# Surrogate-model predictions (not first-principles results)

Calculations on Bi$_{8}$Cu$_{12}$O$_{18}$RbS$_{2}$Ta (P$\bar{3}$m1) with ML-r2SCAN yield an electronic permittivity by r2SCAN of 6.96. With ML-HSE06, we obtain for CeMnO$_{5}$Y (I222) an electronic permittivity of 5.01. Calculations on CaCuMnO$_{6}$ (P4$_{2}$nm) with ML-PBEsol+U yield an electronic permittivity of 14.6. Calculations on BeCrCsS$_{3}$ (Cmcm) with ML-r2SCAN yield an electronic permittivity by r2SCAN of 5.61.